Surrogate-model predictions

Within ML-HSE06, Li substituting for Ga paired with a Sn_Ga substitution in zinc-blende GaAs is found to have a pair binding energy for a Fermi level at the valence band's top of 0.29 eV.

Interstitial Mn and the C_N substitutional defect on neighbouring sites in wurtzite AlN in P63mc was studied in ML-estimated HSE06, where its pair binding energy for a Fermi level at mid-gap equals 1.62 eV.

A complex of N substituting for O and Ga at a site normally held by Zr at nearest-neighbour separation in ZrSiO4 in I41/amd was studied in ML-predicted HSE06, where its binding energy (positive if they attract) (Ga_Zr(-1) + N_O(+3) → Ga_Zr–N_O(+2)) equals 2.88 eV.

Within ML-estimated HSE06, the Al_Hf-O_i pair in hafnon, HfSiO4 is found to have a binding energy for Al_Hf(0) + O_i(+2) → Al_Hf–O_i(+2) of 1.52 eV.

A vacancy of Si next to interstitial Fe in α-quartz SiO2 was studied in surrogate HSE06, where its energy released by the reaction v_Si(-1) + Fe_i(+1) → v_Si–Fe_i(0) equals 5.6 eV.

The 1NN complex of the Cl-on-C substitution with substitutional Ru on the Si site in 4H-SiC in P63mc was studied in ML-HSE06, where its binding energy associated with Cl_C(+2) + Ru_Si(-1) → Cl_C–Ru_Si(+1) equals 2.43 eV.

Within ML-HSE06, C on Hf's site next to Ti on Hf's site in HfZrO4 in Pc (an ordered alloy) is found to have a Fermi-level-dependent binding energy at the conduction band's bottom of -0.52 eV.

Within surrogate HSE06, the P_O-F_i pair in α-Al2O3 is found to have a pair binding energy at total charge +6 of 2.35 eV.

Al on In's site next to Y on In's site in bixbyite In2O3 was studied in ML-estimated HSE06, where its binding energy (attraction positive) for Al_In(+1) + Y_In(0) → Al_In–Y_In(+1) equals 0.15 eV.

An extra Cr atom between lattice sites and Nb at a site normally held by W on neighbouring sites in 2H-WSe2 in P63/mmc was studied in ML-predicted HSE06, where its E_B (neutral) equals 1.87 eV.

Within estimated HSE06, a complex of a single Zr atom replacing Zn and the Re_Zn substitutional defect at nearest-neighbour separation in wurtzite ZnO is found to have a binding energy (positive if they attract) (Re_Zn(+1) + Zr_Zn(+2) → Re_Zn–Zr_Zn(+3)) of -0.76 eV.

As on O's site next to a vacancy of O in baddeleyite-type HfO2 was studied in surrogate HSE06, where its binding energy for As_O(-1) + v_O(+1) → As_O–v_O(0) equals 1.25 eV.